1. CaPbMgWO6 [P21]: ML-r2SCAN+rVV10 electron effective mass m* 2.4 m_0
2. MgPt₆Mn intermetallic [Fm3̄m], (1 1 1) face: ML-r2SCAN surface energy γ 1.7 J m⁻²